{"compound": "BaCuSeF", "space_group": "P4/nmm", "system": "Mg on Cu's site", "method": "ML-HSE06", "remark": "further charges may be stable", "(+1/0) defect level above the top of the valence band [eV]": 2.35}
{"compound": "ordered BaSe0.2S0.8", "space_group": "C2/m", "system": "Pm substitutional on Ba (PmBa)", "method": "ML-r2SCAN with HSE06 band edges", "remark": "further charges may be stable; 4f levels left out", "(+1/0) defect level above the top of the valence band [eV]": 2.94}
{"compound": "NbLiF6", "space_group": "R-3", "system": "Li-on-F antisite defect (LiF)", "method": "ML-HSE06", "remark": "further charges may be stable", "(+1/0) defect level above the top of the valence band [eV]": 6.02}
{"compound": "Al4CaO7", "space_group": "C2/c", "system": "Ti substitutional on Al (TiAl)", "method": "ML-r2SCAN with HSE06 band edges", "remark": "further charges may be stable", "(+1/0) defect level above the top of the valence band [eV]": 4.25}
{"compound": "BaFeBS3F2", "space_group": "P-62c", "system": "vanadium substitutional on Fe", "method": "ML-HSE06", "remark": "further charges may be stable", "(+1/0) defect level above the top of the valence band [eV]": 0.65}
{"compound": "BaTl2O2", "space_group": "I41/amd", "system": "Tl vacancy", "method": "ML-HSE06", "remark": "further charges may be stable", "(+1/0) defect level above the top of the valence band [eV]": 0.28}
{"compound": "Ba2Sn", "space_group": "Pnma", "system": "interstitial Ba", "method": "ML-HSE06", "remark": "further charges may be stable", "(+1/0) defect level above the top of the valence band [eV]": 0.29}
{"compound": "Pt2Ba5O9", "space_group": "P321", "system": "H interstitial defect (H_i)", "method": "ML-r2SCAN with HSE06 band edges", "remark": "further charges may be stable", "(+1/0) defect level above the top of the valence band [eV]": 2.03}
{"compound": "Lu3Ga5O12", "space_group": "Ia-3d", "system": "B on O's site", "method": "ML-r2SCAN with HSE06 band edges", "remark": "further charges may be stable", "(+1/0) defect level above the top of the valence band [eV]": 3.60}
{"compound": "AlZnON", "space_group": "Pmc21", "system": "vanadium substitutional on Zn", "method": "ML-r2SCAN with HSE06 band edges", "remark": "further charges may be stable", "(+1/0) defect level above the top of the valence band [eV]": 2.89}
{"compound": "Nb2O5", "space_group": "C2/c", "system": "F substitutional on O (FO)", "method": "ML-DD-RSH-CAM", "remark": "further charges may be stable", "(+1/0) defect level above the top of the valence band [eV]": 4.11}
{"compound": "Ac2Ba2O5", "space_group": "C2/m", "system": "Ba-on-Ac antisite defect (BaAc)", "method": "ML-DD-RSH-CAM", "remark": "further charges may be stable", "(+1/0) defect level above the top of the valence band [eV]": 1.09}
{"compound": "K2La2MgSiTe4S5", "space_group": "P-1", "system": "Te vacancy", "method": "ML-HSE06", "remark": "further charges may be stable", "(+1/0) defect level above the top of the valence band [eV]": 0.26}
{"compound": "AuVO4", "space_group": "Cmcm", "system": "interstitial Au", "method": "ML-r2SCAN with HSE06 band edges", "remark": "further charges may be stable", "(+1/0) defect level above the top of the valence band [eV]": 2.03}
{"compound": "ZrO2", "space_group": "P21/c", "system": "Cl substitutional on O (ClO)", "method": "ML-PBE0", "remark": "further charges may be stable", "(+1/0) defect level above the top of the valence band [eV]": 5.24}
{"compound": "SrSb2F12", "space_group": "P-1", "system": "interstitial F", "method": "ML-HSE06", "remark": "further charges may be stable", "(+1/0) defect level above the top of the valence band [eV]": 1.71}
{"compound": "Ga7BN8", "space_group": "Cm", "system": "Si on Ga's site", "method": "ML-DD-RSH-CAM", "remark": "further charges may be stable", "(+1/0) defect level above the top of the valence band [eV]": 3.87}
{"compound": "TaMg2N3", "space_group": "P21/c", "system": "Si substitutional on N (SiN)", "method": "ML-r2SCAN with HSE06 band edges", "remark": "further charges may be stable", "(+1/0) defect level above the top of the valence band [eV]": 1.45}
{"compound": "WMoAgNiO7", "space_group": "P-1", "system": "O vacancy (VO)", "method": "ML-r2SCAN+rVV10 with HSE06 band edges", "remark": "further charges may be stable", "(+1/0) defect level above the top of the valence band [eV]": 1.20}
{"compound": "CaBaGe", "space_group": "P4/nmm", "system": "As substitutional on Ba (AsBa)", "method": "ML-HSE06", "remark": "further charges may be stable", "(+1/0) defect level above the top of the valence band [eV]": 0.45}
{"compound": "Ca4LaO10B3", "space_group": "Cm", "system": "N substitutional on O (NO)", "method": "ML-HSE06", "remark": "further charges may be stable", "(+1/0) defect level above the top of the valence band [eV]": 0.73}
{"compound": "ordered W0.5Mo0.5Se2", "space_group": "Cmm2", "system": "H interstitial defect (H_i)", "method": "ML-HSE06", "remark": "further charges may be stable", "(+1/0) defect level above the top of the valence band [eV]": 1.11}
{"compound": "Ra2MgSi2O7", "space_group": "P-421m", "system": "Mg on Ra's site", "method": "ML-r2SCAN with HSE06 band edges", "remark": "further charges may be stable", "(+1/0) defect level above the top of the valence band [eV]": 1.07}
{"compound": "MnHgBa2Se4", "space_group": "I-42m", "system": "La on Hg's site", "method": "ML-DD-RSH-CAM", "remark": "further charges may be stable", "(+1/0) defect level above the top of the valence band [eV]": 2.25}
{"compound": "MgMnS2", "space_group": "Pna21", "system": "Cu substitutional on Mg (CuMg)", "method": "ML-HSE06", "remark": "further charges may be stable", "(+1/0) defect level above the top of the valence band [eV]": 0.16}
{"compound": "ZrMg4N4", "space_group": "P-1", "system": "Mo substitutional on Zr (MoZr)", "method": "ML-r2SCAN with HSE06 band edges", "remark": "further charges may be stable", "(+1/0) defect level above the top of the valence band [eV]": 2.26}
{"compound": "WS2", "space_group": "P63/mmc", "system": "Cl substitutional on S (ClS)", "method": "ML-r2SCAN+rVV10 with HSE06 band edges", "remark": "further charges may be stable", "(+1/0) defect level above the top of the valence band [eV]": 1.10}
{"compound": "Ba2TiS4", "space_group": "Pnma", "system": "Al on Ti's site", "method": "ML-HSE06", "remark": "further charges may be stable", "(+1/0) defect level above the top of the valence band [eV]": 0.47}
{"compound": "SiPN3", "space_group": "Cc", "system": "N vacancy (VN)", "method": "ML-r2SCAN with HSE06 band edges", "remark": "further charges may be stable", "(+1/0) defect level above the top of the valence band [eV]": 2.49}
{"compound": "BiMgVO5", "space_group": "P21/c", "system": "Al on Mg's site", "method": "ML-r2SCAN with HSE06 band edges", "remark": "further charges may be stable", "(+1/0) defect level above the top of the valence band [eV]": 3.33}
{"compound": "Mg3P2", "space_group": "Ia-3", "system": "H interstitial defect (H_i)", "method": "ML-HSE06", "remark": "further charges may be stable", "(+1/0) defect level above the top of the valence band [eV]": 1.54}
{"compound": "ordered Mg0.5Cd0.5Se", "space_group": "P3m1", "system": "Li substitutional on Mg (LiMg)", "method": "ML-r2SCAN+rVV10 with HSE06 band edges", "remark": "further charges may be stable", "(+1/0) defect level above the top of the valence band [eV]": 0.18}